Surrogate-model predictions

According to estimated hybrid DFT (HSE06), Na on Zr's site next to Ta on Si's site in ZrSiO4 [I41/amd] has a binding energy (positive if they attract) (Fermi level at mid-gap) of 1.32 eV. According to ML-predicted hybrid DFT (HSE06), Be on Si's site next to In on C's site in 3C-SiC [F-43m] has a binding energy (positive if they attract) (Fermi level at mid-gap) of 3 eV. At the estimated hybrid DFT (HSE06) level, the complex formed by an O monovacancy and substitutional F on the O site (V_O–F_O) in cuprite copper(I) oxide shows a binding energy (positive if they attract) (Fermi level at the valence band's top) of -0.08 eV. According to estimated hybrid DFT (HSE06), the complex formed by substitutional Li on the Si site and substitutional C on the N site (Li_Si–C_N) in β-silicon nitride has a binding energy (positive if they attract) (C_N(+1) + Li_Si(0) → C_N–Li_Si(+1)) of 3.2 eV. At the estimated hybrid DFT (HSE06) level, the complex formed by substitutional Si on the Mo site and substitutional O on the S site (Si_Mo–O_S) in 2H-molybdenum disulphide shows a binding energy (positive if they attract) (O_S(0) + Si_Mo(-1) → O_S–Si_Mo(-1)) of 0.24 eV. According to ML-predicted hybrid DFT (HSE06), the complex formed by an interstitial Na atom and the vacancy (Naᵢ–V_C) in diamond (carbon) has a binding energy (positive if they attract) (v_C(-2) + Na_i(+1) → v_C–Na_i(-1)) of 6.62 eV. At the estimated hybrid DFT (HSE06) level, N on B's site next to Y on B's site in h-BN [P63/mmc] shows a binding energy (positive if they attract) (N_B(0) + Y_B(0) → N_B–Y_B(0)) of 1.26 eV. At the ML-hybrid DFT (HSE06) level, the complex formed by a Ga monovacancy and antisite O on the Ga sublattice (V_Ga–O_Ga) in β-gallium(III) oxide shows a binding energy (positive if they attract) (between neutral defects) of 2.74 eV. At the estimated hybrid DFT (HSE06) level, the complex formed by the N self-interstitial and substitutional Li on the Al site (Nᵢ–Li_Al) in AlN (aluminum nitride) shows a binding energy (positive if they attract) (between neutral defects) of 3.68 eV. At the ML-hybrid DFT (HSE06) level, the complex formed by substitutional Cd on the Zr site and substitutional Be on the Zr site (Cd_Zr–Be_Zr) in monoclinic zirconium dioxide shows a binding energy (positive if they attract) (Be_Zr(-2) + Cd_Zr(-2) → Be_Zr–Cd_Zr(-4)) of -0.34 eV. According to estimated hybrid DFT (HSE06), the complex formed by an O monovacancy and substitutional Se on the O site (V_O–Se_O) in argutite (germania) has a binding energy (positive if they attract) (between neutral defects) of 0.73 eV. At the estimated hybrid DFT (HSE06) level, the complex formed by substitutional Ca on the Si site and substitutional C on the O site (Ca_Si–C_O) in alpha-quartz silica shows a binding energy (positive if they attract) (Fermi level at the conduction band's bottom) of -2.77 eV. At the ML-estimated hybrid DFT (HSE06) level, the complex formed by substitutional As on the O site and substitutional Al on the La site (As_O–Al_La) in A-lanthana shows a binding energy (positive if they attract) (between neutral defects) of 1.06 eV. According to ML-estimated hybrid DFT (HSE06), Nb on Ti's site next to interstitial Be in rutile TiO2 [P42/mnm] has a binding energy (positive if they attract) (Nb_Ti(0) + Be_i(+1) → Nb_Ti–Be_i(+1)) of 0.04 eV. At the surrogate hybrid DFT (HSE06) level, the complex formed by a W monovacancy and substitutional Zn on the W site (V_W–Zn_W) in tungstenite (tungsten disulfide) [#194] shows a binding energy (positive if they attract) (Fermi level at the conduction band's bottom) of -0.82 eV. At the surrogate hybrid DFT (HSE06) level, interstitial C next to interstitial C in θ-Al2O3 [C2/m] shows a binding energy (positive if they attract) (C_i(0) + C_i(+1) → C_i–C_i(+1)) of 2.09 eV.